a film of Si3Ge(112) (P-4m2) [diamond structure (110)] on SrMgF4(010) (Cmc2_1) was studied in ML-r2SCAN+rVV10 (remark: this method failed a lab check), where its ideal work of separation (W_sep) equals 0.59 J m⁻².
Within ML-r2SCAN+rVV10, a film of Ni3P(110) (I-4) on ZrO2(11-1) (P2_1/c), fit 2 (remark: this method failed a lab check) is found to have an ideal work of separation (W_sep) of 1.18 J m⁻².
P63/mcm Sc5Si3(10-10) on Pm-3m RuAl(111) was studied in ML-r2SCAN+rVV10 (remark: this method failed a lab check), where its ideal work of separation (W_sep) equals 4.79 J m⁻².
Within ML-r2SCAN+rVV10, a film of Bi3Se4(0001) (R-3m) on TiSe2(0001) (P-3m1) (remark: this method failed a lab check) is found to have an ideal work of separation (W_sep) of 0.32 J m⁻².
Within ML-r2SCAN+rVV10, a film of Cu3Al(100) (Pmmn) on MoO2(100) (P2_1/c), fit 2 (remark: this method failed a lab check) is found to have an ideal work of separation (W_sep) of 1.60 J m⁻².
Within ML-r2SCAN+rVV10, P213 RhSi(100) on F-43m ZnS(110) (remark: this method failed a lab check) is found to have an ideal work of separation (W_sep) of 0.78 J m⁻².
Within ML-r2SCAN+rVV10, Fm-3m RbCl(110) on I-42d AgAlTe2(103) (remark: this method failed a lab check) is found to have an ideal work of separation (W_sep) of 0.40 J m⁻².
Within ML-r2SCAN+rVV10, a film of SrZn2P2(0001) (P-3m1) on Cu3TaSe4(100) (P-43m) (remark: this method failed a lab check) is found to have an ideal work of separation (W_sep) of 0.86 J m⁻².
Within ML-r2SCAN+rVV10, a film of Mg2SiO4(101) (Pnma) on Ba3TiS5(001) (I4/mcm) (remark: this method failed a lab check) is found to have an ideal work of separation (W_sep) of 1.37 J m⁻².
a film of YScO3(001) (Pnma) on Gd3NbO7(111) (Cmcm) was studied in ML-r2SCAN+rVV10 (remark: this method failed a lab check), where its ideal work of separation (W_sep) equals 2.04 J m⁻².
a film of TiC(100) (Fm-3m) on SrHCl(001) (P4/nmm) was studied in ML-r2SCAN+rVV10 (remark: this method failed a lab check), where its ideal work of separation (W_sep) equals 0.35 J m⁻².
a film of Mo2C(101) (Pbcn) on GaAs(110) (F-43m) was studied in ML-r2SCAN+rVV10 (remark: this method failed a lab check), where its ideal work of separation (W_sep) equals 2.45 J m⁻².
a film of BeTe(110) (F-43m) on TiAlN2(001) (P4/mmm) [rock salt (100)] was studied in ML-r2SCAN+rVV10 (remark: this method failed a lab check), where its ideal work of separation (W_sep) equals 0.87 J m⁻².
Within ML-r2SCAN+rVV10, a film of Rh(110) (Fm-3m) on Rb2O(111) (Fm-3m) (remark: this method failed a lab check) is found to have an ideal work of separation (W_sep) of 0.85 J m⁻².
P6/mmm YSi2(11-20) on P63/mmc PdTe(10-11), fit 3 was studied in ML-r2SCAN+rVV10 (remark: this method failed a lab check), where its ideal work of separation (W_sep) equals 1.68 J m⁻².
Pm-3n Nb3Ge(111) on Pnma SnS(100) was studied in ML-r2SCAN+rVV10 (remark: this method failed a lab check), where its ideal work of separation (W_sep) equals 2.41 J m⁻².
Within ML-r2SCAN+rVV10, a film of Ir(110) (Fm-3m) on Tm2O3(0001) (P-3m1) (remark: this method failed a lab check) is found to have an ideal work of separation (W_sep) of 1.65 J m⁻².
Within ML-r2SCAN+rVV10, P63/mmc NbSe2(0001) on P-3m1 Mg3Nb6O11(10-10) (remark: this method failed a lab check) is found to have an ideal work of separation (W_sep) of 1.41 J m⁻².
Within ML-r2SCAN+rVV10, P-4m2 CdZnTe2(100) [zincblende (110)] on Fd-3m LaMg2(100) (remark: this method failed a lab check) is found to have an ideal work of separation (W_sep) of 1.55 J m⁻².
Within ML-r2SCAN+rVV10, P63mc ZnO(10-10) on R-3 CaPtF6(01-12) (remark: this method failed a lab check) is found to have an ideal work of separation (W_sep) of 0.75 J m⁻².
a film of CdF2(110) (Fm-3m) on InF3(10-14) (R-3c) was studied in ML-r2SCAN+rVV10 (remark: this method failed a lab check), where its ideal work of separation (W_sep) equals 1.41 J m⁻².
a film of NbAs(001) (I4_1md) on WSi2(101) (I4/mmm) was studied in ML-r2SCAN+rVV10 (remark: this method failed a lab check), where its ideal work of separation (W_sep) equals 4.16 J m⁻².
Within ML-r2SCAN+rVV10, a film of HfO2(111) (Fm-3m) on AlSb(110) (F-43m) (remark: this method failed a lab check) is found to have an ideal work of separation (W_sep) of 0.77 J m⁻².
Within ML-r2SCAN+rVV10, a film of Ti2AlC(0001) (P6_3/mmc) on SiO2(101) (I-42d) (remark: this method failed a lab check) is found to have an ideal work of separation (W_sep) of 3.49 J m⁻².